Within ML-r²SCAN, SnGeSiO6 (P312) is found to have a mh of 2.6 m0.

Rb2CoSiO4 (P-1) was studied in ML-r2SCAN+U, where its mh equals 18 m0.

Within ML-r2SCAN+rVV10, C10H6RhAs6NaO8 (P-1) is found to have a mh of 5 m0.

Within ML-r2SCAN+rVV10, CsRbSiSe3 (C2/m) is found to have a mh of 2.7 m0.